# Learned estimates of DFT results for real and hypothetical materials

InGaP$_2$O$_8$ [Cc], at a temperature of 300 K | ML-r2SCAN | frequency at which the normalised accumulated lattice thermal conductivity reaches 90% 152 1/cm
NaNpS$_2$ [R$\bar{3}$m], at a temperature of 300 K | ML-r²SCAN+rVV10 | frequency at which the normalised accumulated lattice thermal conductivity reaches 90% 121 1/cm